Surrogate-model predictions:

- AgAl2CuSr (space group Imm2): ML-r2SCAN meta-GGA average imaginary part of the interband relative permittivity (800–2500 nm) 29.2
- In2PdPt2 (space group Immm): ML-r2SCAN meta-GGA average imaginary part of the interband relative permittivity (800–2500 nm) 26.6
- Co9FeMg2Ni4Pt2 (space group P-4m2): ML-r2SCAN meta-GGA average imaginary part of the interband relative permittivity (800–2500 nm) 44.8
- Co2Fe2Pd3 (space group Cmmm): ML-r2SCAN meta-GGA average imaginary part of the interband relative permittivity (800–2500 nm) 37.5